ML estimates for possibly hypothetical materials.

1. (110)-oriented tetragonal dicobalt boride surface (I4/mcm): ML-RPBE DFT (RPBE) adsorption energy for H* -0.4 eV
2. ML GeS on an Al(111) electrode: ML-r2SCAN+rVV10 with HSE06 band edges (remark: this method failed a lab check) electron barrier height 0.9 eV
3. hexagonal Pt$_2$Si$_3$(10-10)/L-Mg$_2$NF(001) stack: ML-r2SCAN+rVV10 (remark: this method failed a lab check) W$_{sep}$ 1.4 J/m²
4. KBa3Ir6O19 (P21/m), neutral K vacancy, K-rich: ML-r²SCAN energy of formation 4.6 eV
5. Rb2C2O4 (Pbam): ML-r²SCAN shear modulus 12 GPa
6. W(110)/ZnO(10−10): ML-r2SCAN+rVV10 with HSE06 band edges electron barrier height -0.2 eV
7. amorphous zinc-oxygen (95 at.% Zn and 5 at.% O, density 2.232 g/cm³): ML-r2SCAN+rVV10 (remark: a learned potential made the glass) Young's modulus 81 GPa
8. Cs2NaFeCl6 (Fm-3m): ML-HSE06 ion-clamped dielectric constant 3.0
9. (011)-oriented orthorhombic KBaMnUO$_6$ surface (Amm2): ML-r²SCAN ionisation energy 3.6 eV
10. monolayer GeS on AuIn2(111): ML-r2SCAN+rVV10 with HSE06 band edges (remark: this method failed a lab check) electron barrier height 0.9 eV
11. amorphous SiO$_2$/HfO$_2$ interface modified by an oxide layer of 75 at.% B and 25 at.% Po on a cation basis: ML-r²SCAN (remark: a learned potential made the glass; this method failed a lab check; the HfO2 is largely crystalline) V$_{th}$ shift -0.76 V
12. amorphous zirconium-lanthanum-antimony (29 at.% Zr, 21 at.% La and 50 at.% Sb): ML-r2SCAN+rVV10 (remark: a learned potential made the glass) mass density 6.5 g/cm^3
13. fluorite-type PtIn$_2$(111) deposited on trigonal HfS$_2$(0001): ML-r2SCAN+rVV10 with HSE06 band edges (remark: this method failed a lab check) electron barrier height 0.3 eV
14. KAl2PSe2 (P-4m2): ML-HSE06 predicted E$_{gap}$ 2.5 eV
15. rhombohedral Y$_8$C$_3$OS$_4$ (R-3m), neutral O vacancy, O-rich: ML-r2SCAN+U energy of formation 6.3 eV
16. Rh(111)/ZnTiO$_3$(10−14): ML-r2SCAN+rVV10 (remark: this method failed a lab check) W$_{sep}$ 1.5 J/m²
17. amorphous Si$_{0.7}$B$_{0.3}$O$_{1.85}$/ML MoS$_2$ interface: ML-r2SCAN with hybrid band edges (remark: a learned potential made the glass; this method failed a lab check) ΔE$_c$ (insulator relative to the semiconductor) 3.5 eV
18. amorphous germanium-arsenic-selenium (33 at.% Ge, 22 at.% As and 45 at.% Se): ML-r2SCAN+D3 (remark: a learned potential made the glass) predicted bandgap energy with band tails omitted 1.4 eV
19. SrAl4 (C2/m), (001) surface: ML-r²SCAN specific surface energy 0.9 J/m²
20. monoclinic Ba$_2$Sr$_3$CaO$_6$ (C2/m): ML-r2SCAN and r2SCAN+rVV10 total (electronic + ionic) dielectric constant 24
21. hexagonal LaGa$_2$(0001)/tetragonal LuVO$_4$(100) stack: ML-r2SCAN+rVV10 (remark: this method failed a lab check) W$_{sep}$ 1.9 J/m²
22. Pt (Fm-3m), dilute Nb solute: ML-r²SCAN solution energy E$_{sol}$ (elemental solute reference) -3.5 eV
23. ML phosphorene on an As(01-12) electrode: ML-r2SCAN+rVV10 unrelaxed work of separation W$_{sep}$ 0.4 J/m²
24. TaB$_2$/Si(110) Schottky junction: ML-r2SCAN with HSE06 band edges (remark: this method failed a lab check) electron barrier height 0.5 eV